Estimates for ideal, clean interfaces

Ia-3d Y3Al5O12(100) on Pnnm CaCl2(010) / estimated r²SCAN+rVV10 / ideal work of separation: 0.71 J m-2
W(110) on BaWO4(001) (scheelite structure) / estimated r²SCAN+rVV10 (remark: this method failed a lab check: a work of adhesion's change between two substrates) / ideal work of separation: 1.2 J m-2